Rough figures, taken from calculations and perturbed at random

* orthorhombic yttrium fluoride, Si hopping between interstitial positions, q = +4: approximate r2SCAN meta-GGA (remark: 1 of the search's elastic bands or relaxations gave no result, which could hide a lower path) migration barrier (along [0 1 0]) 2.58 eV
* rhombohedral lanthanum aluminate, P hopping between interstitial positions, q = +5: approximate HSE06 hybrid DFT (remark: r2SCAN's barrier changed by +0.54 eV from the smaller supercell to the larger, so it may not be converged in the cell's size) migration barrier (in all three dimensions) 1.21 eV
* β-gallium oxide, Ag hopping between interstitial positions, q = +1: approximate HSE06 hybrid DFT migration barrier (along [0 1 0]) 0.11 eV
* ZrSiO4 in I41/amd, K migration by the interstitial mechanism, zircon-type, charge +1: approximate HSE06 hybrid DFT migration barrier (along [0 0 1]) 0.23 eV
* rhombohedral lithium tantalate, Mn hopping between interstitial positions, q = +3, unpaired electrons: 4: approximate HSE06 hybrid DFT migration barrier (within the (0 0 1) plane) 2.15 eV
* hexagonal boron nitride, O hopping between interstitial positions, q = -2: approximate r2SCAN meta-GGA migration barrier (within the (0 0 1) plane) 0.74 eV
* Ir (iridium), N hopping between interstitial positions: approximate r2SCAN meta-GGA migration barrier (in all three dimensions) 2.19 eV
* corundum alumina, Ga hopping between interstitial positions, q = +3: approximate HSE06 hybrid DFT migration barrier (in all three dimensions) 2.74 eV
* rhombohedral yttrium oxyfluoride, Au hopping between interstitial positions, q = +1: approximate HSE06 hybrid DFT migration barrier (within the (0 0 1) plane) 1.76 eV